Rough figures, taken from calculations and perturbed at random

Formula	Case	Theory	Transition level below conduction band (+2/+1) [eV]
Ge	sulfur–tin defect pair (S_Ge–Sn_Ge)	approximate HSE06	0.59